A fitted model's guesses (not calculations).

Crystal & Symmetry & Functional & Predicted band gap E$_g$ [eV] \\
\hline
NiCdCa$_5$Se$_7$ & R3m, #160 & ML-DD-r²SCANH with spin-orbit coupling & 2.15 \\
Zn$_2$Ac$_2$O$_5$ & Pnma, #62 & ML-DFT-HSE06 & 3.00 \\
GaBa$_2$LiS$_4$ & P2$_1$/m, #11 & ML-DD-RSH-CAM with spin-orbit coupling & 3.71 \\
GeP$_2$Se & Pmc2$_1$, #26 & ML-DFT-HSE06 & 0.80 \\
ordered Cd$_{0.2}$Zn$_{0.8}$S & P3m1, #156 & ML-DFT-HSE06 & 2.68 \\
BaMn3FeF11 & P63 & ML-DFT-HSE06 & 2.33 \\
Bi$_7$Rb$_3$Se$_{12}$ & Cm, #8 & ML-DFT-HSE06 & 1.19 \\
CdCsBrCl$_2$ & Cmcm, #63 & ML-DFT-HSE06 & 4.28 \\